Rough figures, taken from calculations and perturbed at random

Compound & Space group & System & Functional & Result \\
\hline
polar orthorhombic hafnium oxide & Pca2$_{1}$, #29 & titanium-zirconium pair (Ti$_\text{Hf}$–Zr$_\text{Hf}$) & approximate HSE06 & transition level above valence band (-1/-2) 4.96 eV \\
monoclinic HZO (HfZrO$_{4}$) & Pc, #7 & gallium-vacancy pair (Ga$_\text{Hf}$–V$_\text{O}$), ordered arrangement of the alloy atoms & approximate HSE06 & transition level above valence band (+2/+1) 0.53 eV \\